Calculated results with some random noise added

{"compound": "c-In2O3", "system": "point defect F(i)", "method": "approximate HSE06", "remark": "F_i can rearrange into a lower defect", "transition level ε(0/−1) measured down from the CBM [eV]": 2.11}
{"compound": "InGaZnO4", "space_group": "P2/m", "system": "(F(O)–W(In)) defect complex, ordered arrangement of the alloy atoms", "method": "approximate HSE06", "remark": "at or just beyond a band edge in HSE06", "transition level ε(+2/+1) measured down from the CBM [eV]": -0.43}
{"compound": "alpha-Al2O3", "space_group": "R-3c", "system": "(Ga(Al)–Mg(Al)) defect complex", "method": "approximate HSE06", "transition level ε(+2/+1) measured down from the CBM [eV]": 8.05}
{"compound": "4H-SiC", "space_group": "P63mc", "system": "(As(Si)–Cl(C)) defect complex", "method": "approximate HSE06", "remark": "As_Si–Cl_C(+4) may not be converged", "transition level ε(+4/+3) measured down from the CBM [eV]": 2.9}
{"compound": "monoclinic HfO2", "system": "(C(O)–H(i)) defect complex", "method": "approximate HSE06", "transition level ε(+1/−1) measured down from the CBM [eV]": 2.76}
{"compound": "HfZrO4", "space_group": "Pc", "system": "vacancy of Hf next to a vacancy of O, an ordered alloy", "method": "approximate HSE06", "remark": "the host may rearrange around v_Hf–v_O(0)", "transition level ε(0/−2) measured down from the CBM [eV]": 4.72}
{"compound": "cubic BAs", "space_group": "F-43m", "system": "As vacancy", "method": "approximate HSE06", "remark": "v_As(0) can rearrange into a lower defect; v_As(-1) can rearrange into a lower defect", "transition level ε(0/−1) measured down from the CBM [eV]": 0.75}